README: all listed values are machine-learned estimates of what the stated method would give and should not be cited as calculations or measurements. Some random noise has been added.

For Te occupying one Si site at the plane of contact between WNi4 and Si(001) (remark: an idealized interface), we find the ML-predicted r2SCAN interface segregation energy to be -1.9 eV.
The table lists the ML-predicted r2SCAN interface segregation energy for interstitial Sc sitting between the Sr film and the Ge(111) surface (remark: an idealized interface) as -1.3 eV.
Property: dopant segregation energy; system: the H_i defect sitting between the ScNiSi (relaxed from COD 1523283) film and the Si(001) surface (remark: an idealized interface); ML-predicted r2SCAN value: about -0.9 eV.
According to ML-predicted r2SCAN, the segregation energy (final minus initial energy as the dopant leaves the semiconductor interior for the best interface site) for substitutional Sb on the Ge site at the boundary between Ge(001) and a film of amorphous Tm0.9Zn0.1O1.45 (remark: an idealized interface; a learned potential made the glass) equals -1.5 eV.
The ML-predicted r2SCAN data give the bulk-to-interface segregation energy for AuSn on Si(001) with a single Ge atom replacing Si at the interface (remark: an idealized interface) as about 0.13 eV.
In the ML-predicted r2SCAN description of a single Mo interstitial at the junction of amorphous Ta0.8Zr0.2O2.4 and SiGe3(001) (remark: an idealized interface; a learned potential made the glass), the interface segregation energy is -0.69 eV.
The ML-predicted r2SCAN data give the dopant segregation energy for the Zn_i defect at the plane of contact between amorphous Ho2Si2O7 and Si(001) (remark: an idealized interface; a learned potential made the glass) as -3.36 eV.
We report the ML-predicted r2SCAN segregation energy (negative when the best interface site is more stable than a site inside the semiconductor) for Pt at an interstitial site at the interface of Lu5Si3 on Ge(001) (remark: an idealized interface) as -3.5 eV.
For an interstitial N atom in the interfacial region of Zr2Si/Ge(111) (remark: an idealized interface), ML-predicted r2SCAN gives the segregation energy (negative when the best interface site is more stable than a site inside the semiconductor) as about -3.6 eV.
What does ML-predicted r2SCAN give for the interfacial segregation energy of the Au interstitial at the interface of Ge(001) with an overlayer of V3Si (A15) (remark: an idealized interface)? -2.6 eV.
The ML-predicted r2SCAN prediction for the dopant segregation energy of amorphous HfSiO4 on Si(001) with the As_Si substitutional defect at the interface (remark: an idealized interface; a learned potential made the glass) is -0.49 eV.
The ML-predicted r2SCAN functional places the interface segregation energy for an interface between Zn and Si(001) containing one P atom in place of a host Si atom (remark: an idealized interface) at -0.7 eV.
In the case of the Ga-on-Ge substitution at the interface that Ge(110) forms with Ni2Si (remark: an idealized interface), the segregation energy (best interface site versus semiconductor bulk, negative values favour pile-up) from ML-predicted r2SCAN is about -0.16 eV.
For an interface between NiSi (MnP type) and SiGe(110) containing Ga on the Si sublattice (remark: an idealized interface), the ML-predicted r2SCAN interface segregation energy is about -0.7 eV.
The ML-predicted r2SCAN functional places the segregation energy (final minus initial energy as the dopant leaves the semiconductor interior for the best interface site) for interstitial Nb at the plane of contact between Ni2Ge and Ge(001) (remark: an idealized interface) at -2.5 eV.
Within the ML-predicted r2SCAN approximation, the bulk-to-interface transfer energy (dopant energy at the best interface site minus that in the semiconductor) for one O atom in an interstitial position located at the Si(001)/Sn boundary (remark: an idealized interface) takes the value -0.4 eV.
Method: ML-predicted r2SCAN; property: bulk-to-interface segregation energy; structure: the CoSi2/Si(110) interface with one Ag atom in an interstitial position (remark: an idealized interface); value: -1.8 eV.
With exchange and correlation described by ML-predicted r2SCAN, the segregation energy (final minus initial energy as the dopant leaves the semiconductor interior for the best interface site) for an interstitial Ag atom at the interface that Si(111) forms with ErAu (relaxed from COD 1510124) (remark: an idealized interface) is -1.8 eV.
